Estimates, from a fitted model

Under ambient conditions, RbNa2(NH2)3 has an ML-estimated bulk modulus of 20 GPa.
Under ambient conditions, Si3Sb4 has an ML-estimated bulk modulus of 41 GPa.
Under ambient conditions, SiSnS has an ML-estimated bulk modulus of 51 GPa.
Under ambient conditions, Nd0.8Zr0.2 has an ML-estimated bulk modulus of 43 GPa.
Under ambient conditions, FeAl2Se4 has an ML-estimated bulk modulus of 46 GPa.
Under ambient conditions, Cr0.904Ta4S6.4Te1.6 has an ML-estimated bulk modulus of 90 GPa.
Under ambient conditions, Ta2SnN has an ML-estimated bulk modulus of 210 GPa.
Under ambient conditions, ScTi2 has an ML-estimated bulk modulus of 90 GPa.
Under ambient conditions, Si0.855In0.095Se has an ML-estimated bulk modulus of 39 GPa.
Under ambient conditions, HfCr0.2Al1.8 (space group P63/mmc, hexagonal) has an ML-estimated bulk modulus of 130 GPa.
Under ambient conditions, TeP2 (space group Pnma, orthorhombic) has an ML-estimated bulk modulus of 46 GPa.
Under ambient conditions, Ag2Mg(CO3)2 has an ML-estimated bulk modulus of 66 GPa.